Within ML-r2SCAN+U, BaMn(PO4)2 (20-1) in C2/m, No. 12 is found to have an IP of 7.57 eV.
NaErSn2O6 (010) in Pmn21, No. 31 was studied in ML-r2SCAN+rVV10 (remark: 4f levels left out), where its IP equals 6.62 eV.
The (100) surface of PbGa4O7 in C2/c was studied in ML-DFT (r2SCAN), where its IP equals 6.12 eV.
LaPrTa2N4O2 (010) in Pna21, No. 33 was studied in ML-DFT (r2SCAN) (remark: 4f levels left out), where its IP equals 4.86 eV.